Calculated results with some random noise added

With approximate HSE06, we obtain for a single Si atom replacing Hf paired with a vacancy left by a missing O atom at nearest-neighbour distance in polar orthorhombic HfO2 a ε(0/-1) referenced to the valence band edge of 4.18 eV.
Calculations on the nearest-neighbour pair of the S-on-N substitution and In occupying one Ga site in wurtzite GaN with approximate HSE06 yield a fixed-charge binding energy (q = +1) of -0.35 eV.
Calculations on a Ge atom occupying an Al site beside C substituting for N in wurtzite AlN [P63mc] with approximate HSE06 yield a 0/-2 transition level relative to the CBM (downward) of 0.07 eV.